At the ML-r²SCAN+rVV10 level, the ML BiOBr/Pb (100) interface shows an unrelaxed interfacial cleavage energy of 0.27 J m-2. According to ML-r²SCAN+rVV10, monolayer MoS2 on VSe2 has an unrelaxed interfacial cleavage energy of 0.31 J m-2. According to ML-r²SCAN+rVV10, the ML ZrS<sub>3</sub>/Sc (10-10) interface has an unrelaxed interfacial cleavage energy of 6.51 J m-2. According to ML-r²SCAN+rVV10, the ML WS<sub>2</sub>/Cd (0001) interface has an unrelaxed interfacial cleavage energy of 0.44 J m-2. At the ML-r²SCAN+rVV10 level, the ML GaTe/Cd (10-10) interface shows an unrelaxed interfacial cleavage energy of 0.32 J m-2. According to ML-r²SCAN+rVV10, the ML Bi<sub>2</sub>Se<sub>3</sub>/Cu (110) interface has an unrelaxed interfacial cleavage energy of 1.64 J m-2. According to ML-r²SCAN+rVV10, the ML α-In<sub>2</sub>Se<sub>3</sub> (tetrahedral In down)/Ru (11-20) interface has an unrelaxed interfacial cleavage energy of 4.91 J m-2. According to ML-r²SCAN+rVV10, the ML PdSe<sub>2</sub>/Zn (10-10) interface has an unrelaxed interfacial cleavage energy of 0.54 J m-2. According to ML-r²SCAN+rVV10, monolayer WSSe (S side down) on RhTe2 has an unrelaxed interfacial cleavage energy of 0.31 J m-2. According to ML-r²SCAN+rVV10, the ML Bi<sub>2</sub>Se<sub>3</sub>/NbC (100) interface has an unrelaxed interfacial cleavage energy of 0.66 J m-2. At the ML-r²SCAN+rVV10 level, the ML BiOI/Ag (100) interface shows an unrelaxed interfacial cleavage energy of 0.50 J m-2. At the ML-r²SCAN+rVV10 level, the ML ZrS<sub>2</sub>/Pd (110) interface shows an unrelaxed interfacial cleavage energy of 1.80 J m-2. According to ML-r²SCAN+rVV10, the ML SnO/ZrTe<sub>2</sub> interface has an unrelaxed interfacial cleavage energy of 0.21 J m-2. At the ML-r²SCAN+rVV10 level, monolayer PtTe2 on Cu3Au(111) shows an unrelaxed interfacial cleavage energy of 1.16 J m-2. At the ML-r²SCAN+rVV10 level, the ML Bi<sub>2</sub>Se<sub>3</sub>/Fe (110) interface shows an unrelaxed interfacial cleavage energy of 3.61 J m-2. At the ML-r²SCAN+rVV10 level, the ML BiOCl/CoSi<sub>2</sub> (110) interface shows an unrelaxed interfacial cleavage energy of 0.27 J m-2.